Task: estimate the ML-r²SCAN and r²SCAN+rVV10 result for AgVP₂SeS₆ in No. 12.
Answer: total (electronic + ionic) dielectric constant 10.9

Task: estimate the ML-r²SCAN+U result for Co₃FeZnP₄O₁₆ in No. 12.
Answer: hole effective mass 9.1 m0